These calculated values have been blurred a little, so none is exact

| Compound | Space group | System | Method | Remark | Result |
|---|---|---|---|---|---|
| α-Al2O3 | - | F substituting for O directly beside the Ca_Al substitutional defect | approximate HSE06 | - | ε(+2/+1) − E_V 0.27 eV |
| β-Ga2O3 | C2/m | N on the O sublattice directly beside Al substituting for Ga | approximate HSE06 | Al_Ga–N_O(+4) has rearranged away from the named sites; Al_Ga–N_O(+3) has rearranged away from the named sites; the host may rearrange around Al_Ga–N_O(+4) | CBM-referenced depth of ε(+4/+3) 3.37 eV |